# Approximate values from a learned model for real and hypothetical materials (not first-principles results)

Q: What does ML-r²SCAN+rVV10 and r²SCAN give for SrSeS3 [Pna2_1, orthorhombic]?
A: The electron Frohlich coupling is 1.66.

Q: What does ML-r2SCAN meta-GGA give for IrP3O9 [P-1, triclinic]?
A: The electron Frohlich coupling is 2.85.

Task: estimate the ML-r2SCAN meta-GGA result for CdSc2S4 [Cmcm].
Answer: electron Frohlich coupling 1.67

Q: What does ML-r2SCAN meta-GGA give for tin strontium magnesium fluoride (Sn3SrMg4F16) [Cm, monoclinic]?
A: The electron Frohlich coupling is 7.5.

Q: What does ML-r2SCAN meta-GGA give for sodium cadmium gallium sulfide (NaCd2GaS4) [Pmn2_1, orthorhombic]?
A: The electron Frohlich coupling is 0.82.

Task: estimate the ML-r2SCAN meta-GGA result for Sr2Si(OH)8 [P2_1/c, monoclinic].
Answer: electron Frohlich coupling 3.11

Q: What does ML-r2SCAN meta-GGA give for calcium zinc selenide (CaZnSe2) [R-3m, rhombohedral]?
A: The electron Frohlich coupling is 1.31.

Task: estimate the ML-r2SCAN meta-GGA result for BaYAlTe4 [P21/m].
Answer: electron Frohlich coupling 1.51

Task: estimate the ML-r2SCAN meta-GGA result for cesium barium hydride (CsBaH3) [Pm-3m, cubic].
Answer: electron Frohlich coupling 1.85

Q: What does ML-r²SCAN+rVV10 and r²SCAN give for lutetium cadmium selenide (Lu2CdSe4) [C2/c, monoclinic]?
A: The electron Frohlich coupling is 1.14.

Task: estimate the ML-r2SCAN meta-GGA result for neodymium praseodymium oxide (NdPrO3) [Pnma, orthorhombic].
Answer: electron Frohlich coupling 3.8

Task: estimate the ML-r2SCAN meta-GGA result for LiBO2 [P3_121, trigonal].
Answer: electron Frohlich coupling 2.17